Predictions of a model fitted to DFT for known or invented materials (not simulated directly).

Task: estimate the ML-r²SCAN result for yttrium in ruthenium at 450 K.
Answer: grain boundary segregation free energy -1.15 eV

Q: What does ML-r2SCAN+rVV10 give for the As$_2$F$_2$Ga$_2$GeMg (100) surface (P$\bar{1}$)?
A: The E$_{surf}$ is 0.56 J/m^2.

Task: estimate the ML-r2SCANh result for Ag$_2$Nb$_9$S$_{18}$Sc$_5$Se$_4$ (P6$_3$22).
Answer: ε$_s$ 16.3

Q: What does ML-r²SCAN give for Ca2FeO3 (Cmc21)?
A: The ε$_s$ is 10.8.